compound & symmetry & theory & estimated E$_{gap}$ [eV] \\
\hline
Zr$_2$YKTe$_6$ & P-31m & ML-r²SCAN & 0.75 \\
Zr$_3$S & Cmcm & ML-r²SCAN & 0.00 \\
Ni$_7$Co$_9$Fe$_2$Ga$_6$ & Im-3 & ML-r²SCAN & 0.00 \\
Nb$_5$Zr$_{10}$Si$_3$Sb$_9$ & P6$_3$/mcm & ML-r²SCAN & 0.00 \\
Re$_3$AlO$_{12}$ & Ia-3 & ML-r2SCANh & 5.18 \\
Pd$_5$Zn$_{12}$Ta$_3$Ba$_4$ & P6/mmm & ML-r²SCAN & 0.00 \\
Pt15HfSe16 & Fmmm & ML-r²SCAN & 0.19 \\
Sr$_4$KGe$_4$ & Pnma & ML-r²SCAN & 0.00 \\
PdScMgCa$_8$ & I4/mcm & ML-r²SCAN & 0.00 \\
Ni$_{14}$Mg$_2$Gd$_7$LaO$_{32}$ & I4mm & ML-r²SCAN & 0.00 \\
LuBiBa$_2$O$_6$ & R-3m & ML-r²SCAN & 2.42 \\
Cr$_5$CsS$_8$ & R32 & ML-r²SCAN & 1.24 \\